Estimates from a network trained on simulations for known or invented materials

orthorhombic Bi8In2Mg7Rb3 (Cmcm) by ML-r2SCAN+rVV10 -> bare plasma frequency ω_pl 1.92 eV
tetragonal AgMoZrHf (P4mm) by ML-DFT-r2SCAN -> bare plasma frequency ω_pl 4.54 eV
rhombohedral PdBa2Si (R3m) by ML-r2SCAN+rVV10 -> bare plasma frequency ω_pl 2.43 eV
orthorhombic Bi2RuMg8 (Imm2) by ML-DFT-r2SCAN -> bare plasma frequency ω_pl 2.91 eV
tetragonal Ag4ZrY (P4/mmm) by ML-DFT-r2SCAN -> bare plasma frequency ω_pl 3.06 eV
TaNb2Bi (I4/mmm) by ML-DFT-r2SCAN -> bare plasma frequency ω_pl 3.47 eV
monoclinic In2Ti3Hf2 (C2/m) by ML-DFT-r2SCAN -> bare plasma frequency ω_pl 1.71 eV
NaFeVSe3 (P21/m) by ML-DFT-r2SCAN -> bare plasma frequency ω_pl 0.90 eV
orthorhombic ZnTa3 (Cmcm) by ML-r2SCAN, from the Fermi surface -> average plasma frequency ω_p 4.07 eV
EuTa2O6 (P-31m) by ML-DFT-r2SCAN -> bare plasma frequency ω_pl 0.32 eV
orthorhombic Bi3SnCa2 (Pnma) by ML-r2SCAN+rVV10 -> bare plasma frequency ω_pl 2.71 eV
Li2Co2Be2B5 (Fmmm) by ML-DFT-r2SCAN -> bare plasma frequency ω_pl 3.29 eV